All results below come from a machine-learned surrogate that estimates what the named method would give; none is a calculation or measurement. Some random noise has been added.

The short answer is that the surrogate HSE06 binding energy (energy released when two neutral defects form a neutral pair) for the nearest-neighbour configuration of the Bi-on-Ge substitution and a single Zr atom replacing Ge in SiGe is 1.0 eV.
In the case of the Zr_Si substitutional defect and Al substituting for Si in adjacent positions in the SiGe, ordered as zinc blende (the real alloy is random) lattice (remark: all defects neutral), the binding energy from surrogate HSE06 is 0.30 eV.
The surrogate HSE06 prediction for the defect-defect binding energy of a complex of Nb substituting for Si and Sb occupying one Si site at nearest-neighbour separation in silicon (remark: all defects neutral) is 1.3 eV.
For reference, the surrogate HSE06 defect-pair binding energy (all species neutral, positive for attraction) for Co at an interstitial site directly beside a single Sn atom replacing Ge in SiGe, ordered as zinc blende (the real alloy is random) is 0.3 eV.
If you need the overall cluster binding energy (all species neutral, positive when more stable than the fully separated parts) for a vacant site bordered by three Be and one Ga in substitutional positions in germanium, surrogate HSE06 gives about 2.07 eV.
What does surrogate HSE06 give for the pair binding energy (energy of the isolated neutral defects minus that of the neutral pair) of Zr on the Ge sublattice and one Al atom in an interstitial position side by side in SiGe, ordered as zinc blende (the real alloy is random)? about 3.2 eV.
Entry for the first-neighbour pair formed by a single C atom replacing Ge and an interstitial Ni atom in Ge: surrogate HSE06 neutral-state binding energy = 0.4 eV.
Here the pairwise binding energy for a complex of substitutional Fe on the Si site and interstitial Cr at nearest-neighbour separation in SiGe (F-43m) (remark: all defects neutral) is given by surrogate HSE06 as 2.3 eV.
System: a single Al atom replacing Ge paired with Ta on the Ge sublattice at nearest-neighbour distance in germanium; functional: surrogate HSE06; complex binding energy (sum of the two neutral formation energies minus that of the neutral pair): -0.1 eV.
Evaluating the pair binding energy (energy of the isolated neutral defects minus that of the neutral pair) for Ta on the Si sublattice in the first coordination shell of one S atom in an interstitial position in SiGe with surrogate HSE06 gives 2.4 eV.
Modelling an interstitial Nb atom bound to a vacancy with four Se on neighbouring lattice sites in germanium with surrogate HSE06, one finds that the sequential binding energy (energy with which the preformed neutral cluster holds one further neutral interstitial) is 1.5 eV.
The pair stabilization energy (energy saved by combining two neutral defects into a neutral complex) obtained with surrogate HSE06 for Ru occupying one Si site and S occupying one Ge site on neighbouring sites in SiGe (F-43m) is 2.1 eV.
For a defect pair in SiGe, ordered as zinc blende (the real alloy is random) with Ag occupying one Si site next to Ca at a site normally held by Si, the surrogate HSE06 binding energy (energy released when two neutral defects form a neutral pair) is 1.07 eV.
